Rough figures, taken from calculations and perturbed at random

Q: What does approximate r2SCAN give for interstitially diffusing Al with charge +3 in HfO2 (polar orthorhombic) (remark: 1 of the search's elastic bands or relaxations gave no result, which could hide a lower path)?
A: The migration barrier (along [0 0 1]) is 1.75 eV.

Q: What does approximate HSE06 give for arsenic replacing a gallium atom next to tin substituting for gallium in ZB GaAs?
A: The energy lowering upon pairing, As_Ga(0) + Sn_Ga(+1) → As_Ga–Sn_Ga(+1) is 0.21 eV.

Task: estimate the approximate HSE06 result for C on P's site next to P on In's site in zinc-blende InP (space group F-43m).
Answer: transition level above valence band (0/-1) 0.92 eV

Q: What does approximate HSE06 give for S on C's site next to S on C's site in 4H-SiC (space group P63mc)?
A: The binding energy associated with S_C(0) + S_C(+1) → S_C–S_C(+1) is 0.37 eV.

Task: estimate the approximate HSE06 result for the Hf vacancy beside F on the O site in hafnon (HfSiO4) (remark: the host may rearrange around F_O–v_Hf(+2); a lower state of F_O–v_Hf(+2) may be missing; the host may rearrange around v_Hf(+2)).
Answer: binding energy (Fermi level at the valence band's top) 0.36 eV

Task: estimate the approximate HSE06 result for Ga on Si's site next to N on O's site in α-quartz SiO2.
Answer: transition level above valence band (0/-1) 2.4 eV

Q: What does approximate HSE06 give for the F_O-W_In pair in crystalline InGaZnO4, with Ga and Zn ordered in rows?
A: The defect-pair binding energy for F_O(+1) + W_In(+2) → F_O–W_In(+3) is -0.63 eV.

Task: estimate the approximate HSE06 result for the La_Hf-Si_Hf complex in HfZrO4 (space group Pc) (an ordered alloy).
Answer: binding energy of the 0 complex 0.52 eV

Task: estimate the approximate HSE06 result for the first-neighbour pair formed by substitutional Zr on the Sc site and Zr occupying one Sc site in bixbyite Sc2O3.
Answer: pair binding energy (Zr_Sc(+1) + Zr_Sc(+1) → Zr_Sc–Zr_Sc(+2)) -0.25 eV

Q: What does approximate HSE06 give for the As_Ge-V_Ge pair in rutile GeO2 (space group P42/mnm) (remark: the host may rearrange around As_Ge–v_Ge(0); As_Ge–v_Ge can rearrange into a lower defect; the host may rearrange around v_Ge(-1); v_Ge can rearrange into a lower defect)?
A: The energy released by the reaction As_Ge(+1) + v_Ge(-1) → As_Ge–v_Ge(0) is 0.9 eV.

Q: What does approximate r2SCAN give for B on interstitial sites in TaN (WC-type)?
A: The diffusion barrier (within the (0 0 1) plane) is 0.58 eV.

Q: What does approximate HSE06 give for the nearest-neighbour configuration of Sn at a site normally held by In and C occupying one As site in In0.5Ga0.5As, with In and Ga in alternate (001) planes (the real alloy is mostly random)?
A: The binding energy (positive if they attract) (C_As(-1) + Sn_In(+1) → C_As–Sn_In(0)) is 0.68 eV.

Q: What does approximate r2SCAN give for interstitial Cl atoms, q = -1 in BN (zinc-blende) (remark: The final single points moved r2SCAN's barrier by +0.13 eV, so it depends on the k-points, or on which electronic state a run finds; At the highest saddle the closed shell isn't the lowest electronic state; If the spin changes on the way, to 2 unpaired electrons, the barrier in r2SCAN in the smaller cell could be as low as 2.69 eV)?
A: The kinetic barrier to long-range diffusion (in all three dimensions) is 2.83 eV.

Task: estimate the approximate HSE06 result for C on O's site next to Sn on Ga's site in β-Ga2O3 (space group C2/m).
Answer: pair binding energy (C_O(0) + Sn_Ga(+1) → C_O–Sn_Ga(+1)) 0.1 eV

Q: What does approximate HSE06 give for the nearest-neighbour configuration of the Si-on-Y substitution and the Si_Y substitutional defect in cubic Y2O3 (space group Ia-3)?
A: The binding energy (positive if they attract) (Si_Y(+1) + Si_Y(+1) → Si_Y–Si_Y(+2)) is 0.61 eV.

Task: estimate the approximate HSE06 result for a nearest-neighbor pair of a missing oxygen atom and substitutional chlorine on the oxygen sublattice in monoclinic ZrO2 (remark: Cl_O–v_O(+5) may not be converged).
Answer: (+5/+3) level measured from the valence band maximum 0.36 eV

Q: What does approximate HSE06 give for carbon on the sulfur site in bulk 2H-WS2?
A: The charge transition level (-1/-2) below the conduction band minimum is -0.08 eV.

Q: What does approximate r2SCAN give for Ti migration by the interstitial mechanism in SnO2 (space group P42/mnm) (rutile, charge +3, unpaired electrons: 1) (remark: At the lowest form or the saddle a carrier is only weakly bound, and spreads over much of the supercell)?
A: The migration barrier (along [0 0 1]) is 0.61 eV.

Q: What does approximate HSE06 give for a titanium atom occupying an indium site paired with an indium vacancy in bixbyite In2O3?
A: The binding energy (positive if they attract) (between neutral defects) is 1.72 eV.

Task: estimate the approximate HSE06 result for a carbon atom occupying a nitrogen site next to an oxygen atom at an interstitial site in beta-Si3N4 (space group P63/m).
Answer: 0/-1 thermodynamic level below the CBM 4.16 eV

Task: estimate the approximate HSE06 result for Si replacing a C atom beside S substituting for C in diamond.
Answer: thermodynamic charge transition level (+1/0) from the valence band 3.2 eV

Q: What does approximate HSE06 give for the nearest-neighbour configuration of the Ca_Al substitutional defect and one Zn atom in place of a host Al atom in α-Al2O3 (space group R-3c) (remark: the host may rearrange around Ca_Al–Zn_Al(+2); the host may rearrange around Ca_Al–Zn_Al(+1))?
A: The E_C − ε(+2/+1) is 7.84 eV.

Task: estimate the approximate HSE06 result for the N-on-O substitution in the first coordination shell of the Sr-on-La substitution in hexagonal La2O3 (remark: N_O(+4) may not be converged).
Answer: binding energy of the pair in charge state +3 0.68 eV

Q: What does approximate HSE06 give for a missing O atom beside B replacing a Si atom in sinoite (Si2N2O)?
A: The binding energy (positive if they attract) (B_Si(-1) + v_O(0) → B_Si–v_O(-1)) is -0.08 eV.